ML estimates for possibly hypothetical materials (not simulated directly)

bilayer MnSb2O3Br2; ML-r2SCAN+rVV10 (remark: this method failed a lab check); interlayer separation energy: 0.270 J m⁻²
V3Se2 (vanadium selenide) (space group R32, no. 155), (01-18) face; ML-DFT-r2SCAN; r²SCAN ΔE_ads(H): -0.56 eV
film of cubic Ta(110) on cubic LiZn(110); ML-r2SCAN+rVV10 (remark: this method failed a lab check); work of interfacial separation: 2.99 J m⁻²
Au6Zn2Al intermetallic (space group P-62m, no. 189), (10-10) face; ML-DFT-PBEsol; E_vac − E_F: 4.81 eV
SrCo2SiP (space group I4mm, no. 107); ML-DFT-r2SCAN; ΔH_f: -0.68 eV atom⁻¹
Mg32Pd17 (space group P-4m2), neutral Pd vacancy, Pd-rich; ML-DFT-r2SCAN; defect formation energy: 0.74 eV
CaZn2Ge2 (space group C2/m), (201) surface; ML-DFT-r2SCAN; E_vac − E_F: 3.72 eV
Nb3Pt on amorphous SiO2; ML-DFT-r2SCAN (remark: a learned potential made the glass); rigid work of separation: 1.82 J m⁻²
HgSnSe (space group Cmcm); ML-DFT-HSE06; estimated band gap: 0.00 eV
C10H8Cl2I2O2W (space group C2/c, no. 15); ML-r2SCAN+rVV10; effective hole mass: 7.1 mₑ
Al0.875Ga0.125As0.3125Sb0.6875/In0.5625Ga0.4375As0.125P0.875 on Ge(001); ML-HSE06 with spin–orbit coupling (remark: this method failed a lab check); valence-band offset (Al0.875Ga0.125As0.3125Sb0.6875 minus In0.5625Ga0.4375As0.125P0.875): 0.85 eV
a-Si0.58Y0.42O1.79; an ML model of a learned potential; specific mass: 3.55 g/cc
CeRhGe (space group Pnma), neutral Rh vacancy, Rh-rich; ML-DFT-r2SCAN; defect formation energy: 2.04 eV
CsBeCl3 (cesium beryllium chloride) (space group C2/m, no. 12); ML-r2SCAN+rVV10; CBM effective mass: 0.43 mₑ
Ag2InAlSe4 (silver indium aluminum selenide) (space group C2/c, no. 15); ML-DFT-r2SCAN; static relative permittivity: 10.4
Ba2PCl (space group R-3m, no. 166); ML-HSEsol; clamped-ion dielectric permittivity ε(∞): 4.87